Output of a DFT surrogate for possibly hypothetical materials (not simulated directly):

orthorhombic In1 La2 O7 Sb1 (space group Imma, no. 74) was studied in ML-r²SCAN (remark: without LO-TO splitting), where its maximum zone-center phonon frequency (no LO-TO splitting) equals 721 cm-1. monoclinic strontium hafnium vanadium oxide Sr3Hf2VO9 (space group C2/m, no. 12) was studied in ML-r²SCAN+U (remark: without LO-TO splitting), where its maximum zone-center phonon frequency (no LO-TO splitting) equals 857 cm-1. monoclinic O8 P2 Se3 (space group P2_1/c, no. 14) was studied in ML-r²SCAN+U (remark: without LO-TO splitting), where its maximum zone-center phonon frequency (no LO-TO splitting) equals 1213 cm-1. rhombohedral strontium titanium ruthenium oxide Sr3Ti2RuO12 (space group R-3m, no. 166) was studied in ML-PBEsol+U (remark: without LO-TO splitting), where its maximum zone-center phonon frequency (no LO-TO splitting) equals 821 cm-1. monoclinic La1 Mo2 O8 Sr1 (space group C2/m, no. 12) was studied in ML-r²SCAN+U (remark: without LO-TO splitting), where its maximum zone-center phonon frequency (no LO-TO splitting) equals 880 cm-1. Within ML-r²SCAN, monoclinic B3 Be1 Na1 O8 Sr2 (space group P2_1/c, no. 14) (remark: without LO-TO splitting) is found to have a maximum zone-center phonon frequency (no LO-TO splitting) of 1419 cm-1. hexagonal rubidium aluminum fluoride Rb3Al2F9 (space group P6_3/mmc, no. 194) was studied in ML-r²SCAN (remark: without LO-TO splitting), where its maximum zone-center phonon frequency (no LO-TO splitting) equals 707 cm-1. orthorhombic GeC4N2H4Cl2 (space group Imma, no. 74) was studied in ML-r²SCAN+rVV10 (remark: without LO-TO splitting), where its maximum zone-center phonon frequency (no LO-TO splitting) equals 3515 cm-1.